Surrogate-model predictions

When the V_N defect paired with Fe at a site normally held by B at nearest-neighbour distance in BN in F-43m is calculated with estimated HSE06, the binding energy (positive if they attract) (Fermi level at the conduction band's bottom) is 4.08 eV.

When carbon in place of one oxygen atom next to a chromium interstitial in β-Ga2O3 in C2/m is calculated with estimated HSE06, the binding energy (positive if they attract) (C_O(+4) + Cr_i(+2) → C_O–Cr_i(+6)) is -1.92 eV.

We ran estimated HSE06 on O at an interstitial site and substitutional O on the S site side by side in 2H-MoS2 in P63/mmc and found that its fixed-charge binding energy (q = 0) is 0.44 eV.

When a single O vacancy with a single Be interstitial as its nearest neighbour in periclase (MgO) is calculated with ML-HSE06, the binding energy (positive if they attract) (Fermi level at mid-gap) is 1.43 eV.

When the nearest-neighbour pair of the In-on-Hf substitution and Se on the O sublattice in monoclinic HfO2 is calculated with surrogate HSE06, the binding energy for all-neutral constituents is 1.79 eV.

We ran ML-estimated HSE06 on a nearest-neighbor pair of Te on the O site and substitutional Mg on the Zn sublattice in wurtzite ZnO in P63mc and found that its binding energy at E_F = the conduction band's bottom is -0.11 eV.

We ran ML-HSE06 on a complex of Ti substituting for Al and a Fe_i interstitial in α-Al2O3 and found that its charge-conserving binding energy for Ti_Al(-1) + Fe_i(0) → Ti_Al–Fe_i(-1) is 0.81 eV.

We ran surrogate HSE06 on the Mg_Hf-O_i pair in Hf0.5Zr0.5O2 in hafnia's polar orthorhombic form, with Hf and Zr in alternate (001) planes and found that its binding energy (positive if they attract) (Mg_Hf(0) + O_i(0) → Mg_Hf–O_i(0)) is 1.7 eV.

When a single O vacancy adjacent to As at a site normally held by Sr in tetragonal SrTiO3 is calculated with ML-HSE06, the pair binding energy (As_Sr(-1) + v_O(+2) → As_Sr–v_O(+1)) is 0.51 eV.

We ran estimated HSE06 on Bi on Ge's site next to interstitial N in α-Ge and found that its stabilization energy of the pair in Bi_Ge(+1) + N_i(-1) → Bi_Ge–N_i(0) is 0.75 eV.

We ran ML-estimated HSE06 on Sn at a site normally held by Si in the first coordination shell of Zn at a site normally held by Si in α-quartz SiO2 and found that its fixed-charge binding energy (q = -1) is 0.27 eV.

We ran ML-predicted HSE06 on Al replacing a Ga atom next to a Mo_Ga substitution in alpha-GaN and found that its reaction energy gain for Al_Ga(0) + Mo_Ga(0) → Al_Ga–Mo_Ga(0) is 0.02 eV.

When C substituting for Si next to a single Be interstitial in SiGe, ordered as zinc blende (the real alloy is random) is calculated with ML-HSE06, the binding energy (positive if they attract) (Fermi level at the conduction band's bottom) is 0.67 eV.

We ran ML-estimated HSE06 on substitutional N on the Se site paired with the C-on-Se substitution at nearest-neighbour distance in zinc-blende ZnSe and found that its binding energy with the Fermi level at the conduction band's bottom is -0.59 eV.

When Ga on O's site next to interstitial Na in monoclinic ZrO2 in P21/c is calculated with surrogate HSE06, the binding energy at E_F = mid-gap is -0.1 eV.

When the first-neighbour pair formed by an interstitial Co atom and the K_i defect in cubic Y2O3 is calculated with ML-HSE06, the binding energy at E_F = mid-gap is -0.16 eV.

When the Ga_P-N_i complex in zinc-blende InP is calculated with ML-predicted HSE06, the binding energy evaluated at the valence band's top is 0.89 eV.

We ran surrogate HSE06 on substitutional Ta on the Si site in the first coordination shell of Ag at a site normally held by Si in β-Si3N4 and found that its binding energy (positive if they attract) (Ag_Si(-2) + Ta_Si(+1) → Ag_Si–Ta_Si(-1)) is 1.56 eV.

We ran surrogate HSE06 on Mg occupying one Ga site next to Sc at a site normally held by Ga in crystalline InGaZnO4, with Ga and Zn ordered in rows and found that its binding energy of the neutral pair is 0.05 eV.

We ran ML-estimated HSE06 on Mn on Ti's site next to Mo on Ti's site in anatase TiO2 in I41/amd and found that its E_B (neutral) is 1.2 eV.

We ran ML-estimated HSE06 on a nearest-neighbor pair of a Zn atom occupying a Si site and C substituting for Si in 4H-SiC and found that its binding energy evaluated at mid-gap is 0.08 eV.

We ran surrogate HSE06 on Li on Al's site next to P on N's site in wurtzite AlN and found that its pair binding energy at total charge +3 is 5.15 eV.

We ran ML-estimated HSE06 on a nearest-neighbor pair of Ti at a Si site and Fe on the Si site in orthorhombic Si2N2O and found that its complex binding energy, Fe_Si(-2) + Ti_Si(-1) → Fe_Si–Ti_Si(-3) is -1.06 eV.

We ran ML-estimated HSE06 on In on C's site next to S on C's site in diamond and found that its binding energy (positive if they attract) (between neutral defects) is 3.8 eV.

When C on La's site next to In on La's site in rhombohedral LaAlO3 is calculated with estimated HSE06, the fixed-charge binding energy (q = -4) is 0.52 eV.

When a Cl_i interstitial beside La in place of one W atom in bulk 2H-WS2 is calculated with ML-predicted HSE06, the binding energy evaluated at mid-gap is 1.16 eV.

When Y substituting for Ga next to a single Fe atom replacing Ga in zinc-blende GaAs is calculated with ML-estimated HSE06, the binding energy with pair and constituents neutral is 0.09 eV.

We ran ML-predicted HSE06 on the nearest-neighbour pair of Sb on the La sublattice and substitutional Al on the La site in hexagonal La2O3 and found that its stabilization energy of the pair in Al_La(0) + Sb_La(+2) → Al_La–Sb_La(+2) is 0.42 eV.

When indium replacing a zinc atom next to a V_Te vacancy in ZnTe in F-43m is calculated with ML-estimated HSE06, the binding energy when E_F lies at mid-gap is 0.61 eV.

We ran ML-HSE06 on Si substituting for In directly beside As at a site normally held by In in bixbyite In2O3 and found that its binding energy associated with As_In(+2) + Si_In(+1) → As_In–Si_In(+3) is 0.19 eV.

We ran estimated HSE06 on a single Sc atom replacing In and substitutional Al on the Ga site side by side in CuAu-I ordered InGaAs2 in P-4m2 (an ordered alloy) and found that its binding energy evaluated at the valence band's top is -0.04 eV.

When the C_Ga-Nb_Ga pair in zinc-blende GaP is calculated with ML-estimated HSE06, the binding energy (positive if they attract) (between neutral defects) is 0.53 eV.